These calculated values have been blurred a little, so none is exact

## In2O3, O-site F with an adjacent O vacancy in charge state +1, bixbyite
approximate r2SCAN results
remark: r2SCAN's barrier changed by -0.48 eV from the smaller supercell to the larger, so it may not be converged in the cell's size; The final single points moved r2SCAN's barrier by +0.17 eV, so it depends on the k-points, or on which electronic state a run finds; At the lowest form or the saddle a carrier is only weakly bound, and spreads over much of the supercell
long-range migration barrier (in all three dimensions): 1.22 eV

## GaSb [F-43m], vacancy-mediated Ca_Ga (V_Ga partner) in charge state -4, zinc-blende
approximate r2SCAN results
remark: The guest and the vacancy have formal charges of one sign, so they may repel, and be kept together only by the definition
migration barrier (in all three dimensions): 2.05 eV

## bulk 2H-WS2, Si in interstitial configuration, q = 0
approximate HSE06 results
rate-limiting migration barrier (within the (0 0 1) plane): 0.74 eV

## GeO2 [P42/mnm], Ti_Ge-V_Ge pair in the -4 charge state, rutile
approximate r2SCAN results
long-range migration barrier (along [0 0 1]): 3.41 eV

## Y2O3 [Ia-3], Pd(i)^0, bixbyite
approximate HSE06 results
energy barrier for diffusion (excluding formation) (in all three dimensions): 0.68 eV

## rock-salt MgO, C interstitial carrying total charge 0, unpaired electrons: 2
approximate r2SCAN results
migration barrier (in all three dimensions): 2.9 eV

## Si3N4 [P63/m], interstitially diffusing Ar [0], β-phase
approximate r2SCAN results
long-range migration barrier (along [0 0 1]): 0.21 eV

## zinc-blende AlAs, -1 state of interstitial H atoms
approximate r2SCAN results
migration barrier (in all three dimensions): 1.08 eV